Estimated by a model fitted to DFT

With ML-r²SCAN+rVV10, we obtain for a Pd (111) coating on V-ended VB2 (0001) (remark: this method has passed no lab check, and failed one on pairs that react) a work of separation of 5.27 J/m².

With ML-r²SCAN+rVV10, we obtain for a film of cubic MgSe2 (100) on rutile-type CoF2 (100) a work of separation of 1.04 J/m².

Calculations on a film of cubic VN (100) on tetragonal Hf2Ge (211) with ML-r²SCAN+rVV10 yield a work of separation of 2.93 J/m².

With ML-r²SCAN+rVV10, we obtain for a Zn (0001) coating on YB6 (111) (remark: this method has passed no lab check, and failed one on pairs that react) a work of separation of 1 J/m².

With ML-r²SCAN+rVV10, we obtain for Fm-3m TmN(100) on Pnna GeAsSe(001) a work of separation of 0.52 J/m².

Calculations on a film of tetragonal Hf3Si2 (100) on orthorhombic AgCuS (010) with ML-r²SCAN+rVV10 (remark: this method failed a lab check: work of separation) yield a work of separation of 2.83 J/m².

With ML-r²SCAN+rVV10, we obtain for Pcca BiGaO3(010) on 4H SiC(11-20) a work of separation of 0.69 J/m².

With ML-r²SCAN+rVV10, we obtain for Pm-3m TaIr3(111) on P3121 GaPO4(0001) (remark: this method failed a lab check: work of separation) a work of separation of 2.18 J/m².

Calculations on P63/mmc Nb2GaC(0001) on Fm-3m Ag(111) with ML-r²SCAN+rVV10 yield a work of separation of 3.03 J/m².

Calculations on a film of cubic YSe (100) on 3C-Ag (111) with ML-r²SCAN+rVV10 yield a work of separation of 1.24 J/m².

With ML-r²SCAN+rVV10, we obtain for a film of face-centered cubic Pt (110) on TaN (10-10) (P-6m2) a work of separation of 3.01 J/m².

With ML-r²SCAN+rVV10, we obtain for I4/mmm NbGa3(112) on I4/mmm TiGa3(112) a work of separation of 3.17 J/m².

With ML-r²SCAN+rVV10, we obtain for a film of hexagonal Zr (10-11) on β-DyH2 (110) a work of separation of 2.21 J/m².

Calculations on a film of trigonal Ni2In3 (10-10) on cubic Rb2TeCl6 (100) with ML-r²SCAN+rVV10 (remark: this method failed a lab check: work of separation) yield a work of separation of 0.34 J/m².

Calculations on a film of hexagonal Hf2S (10-10) on hexagonal WSe2 (0001) with ML-r²SCAN+rVV10 (remark: this method failed a lab check: work of separation) yield a work of separation of 0.31 J/m².

With ML-r²SCAN+rVV10, we obtain for a film of tetragonal MoSi2 (101) on monoclinic As2Se3 (010) (remark: this method failed a lab check: work of separation) a work of separation of 1.12 J/m².

Calculations on a film of cubic ThN (100) on orthorhombic PtGeSe (010) with ML-r²SCAN+rVV10 (remark: this method failed a lab check: work of separation) yield a work of separation of 2.14 J/m².

Calculations on a film of monoclinic ScNbO4 (010) on cubic BeSe (110) with ML-r²SCAN+rVV10 yield a work of separation of 0.9 J/m².

With ML-r²SCAN+rVV10, we obtain for Im-3m W(110) on P21/c Ba3As14(011) (remark: this method failed a lab check: work of separation) a work of separation of 1.9 J/m².

With ML-r²SCAN+rVV10, we obtain for a film of MgCu2-type YNi2 (111) on monoclinic In2Ge2O7 (010) (remark: this method failed a lab check: work of separation) a work of separation of 3.23 J/m².

With ML-r²SCAN+rVV10, we obtain for a film of tetragonal WB (112) on cubic Li2S (110) (remark: this method failed a lab check: work of separation) a work of separation of 1.15 J/m².

With ML-r²SCAN+rVV10, we obtain for P63/mmc Hf2S(0001) on Cmcm Pd3Te2(021) a work of separation of 3.62 J/m².

Calculations on a film of tetragonal ZrAl3 (001) on face-centered cubic Au (110) with ML-r²SCAN+rVV10 yield a work of separation of 3.13 J/m².

Calculations on a W (110) coating on WB (110) with ML-r²SCAN+rVV10 (remark: this method has passed no lab check, and failed one on pairs that react) yield a work of separation of 4.96 J/m².